Estimated by a model fitted to DFT

Compound  Functional  Remark  Interfacial work of separation [J m-2]
antifluorite Ir₂P(110) on a fcc Cu(111) substrate  ML-r2SCAN+rVV10  -  3.23
rhombohedral RbSmS₂(101̄1) on a hexagonal YSF(101̄0) substrate  ML-r2SCAN+rVV10  -  0.6
α-Al(111) on a B1 LiF(100) substrate  ML-r2SCAN+rVV10  this method failed a lab check: work of separation  0.25
CsCl-type HoRh(110) on a hexagonal Re(0001) substrate  ML-r2SCAN+rVV10  -  3.74
Cmcm BaPd(010) on Pm-3m LaZn(111)  ML-r2SCAN+rVV10  -  1.19
cubic MgAu(100) on an orthorhombic MgSiN₂(010) substrate  ML-r2SCAN+rVV10  this method failed a lab check: work of separation  1.59
orthorhombic Pd₇Se₄(010) on a cubic Laves phase YRh₂(100) substrate  ML-r2SCAN+rVV10  -  3.25
D03 LaMg₃(111) on a WC-type ZrTe(101̄0) substrate  ML-r2SCAN+rVV10  -  1.32